Within ML-r2SCAN+rVV10, Ti2SiGe3N8 in P3c1 is found to have an energy of formation of -0.84 eV per atom.
Y5TeP4 in R-3m was studied in ML-r²SCAN, where its energy of formation equals -1.86 eV per atom.